Surrogate-model predictions

KCl (100) covered by Pb (100) by ML-r²SCAN+rVV10 (remark: this method failed a lab check: work of separation) -> work per unit area to separate the interface into two free surfaces 0.24 J/m^2
Pm-3m LaPd3(110) on P63/mmc Sr(0001) by ML-r²SCAN+rVV10 -> work per unit area to separate the interface into two free surfaces 2.31 J/m^2